Lu6V2CoO15 (lutetium vanadium cobalt oxide) in I4/m, for T = 300 K; ML-r2SCAN+U; lattice thermal conductivity κ_l in the absence of isotopic disorder: 3 W/m·K
Al2GaCo6Bi3O18 in R-3, temperature: 300; ML-r2SCAN; isotope-pure κ_ph at room temperature, averaged over directions (BTE, r2SCAN): 16 W/m·K
Sr3AlB3O9 in R-3, for T = 300 K; ML-r2SCAN; lattice thermal conductivity κ_l in the absence of isotopic disorder: 4 W/m·K
AlTa3O9 (aluminum tantalum oxide) in Cm, for T = 300 K; ML-r2SCAN; lattice thermal conductivity κ_l in the absence of isotopic disorder: 4 W/m·K